ML estimates for real and hypothetical materials (not calculations):

When C2/c Ba2ZnO3(001) on Fm-3m Xe(110) is calculated with ML-r2SCAN+rVV10 with HSE06 band edges, the valence offset (film less substrate) is 2.80 eV.